Estimated by a model fitted to DFT

crystal; space group; system; functional; fixed-charge binding energy for v_Hf(0) + v_Hf(0) → v_Hf–v_Hf(0) [eV]
polar orthorhombic HfO2; Pca21; complex of a V_Hf vacancy and a V_Hf vacancy; ML-HSE06; 1.51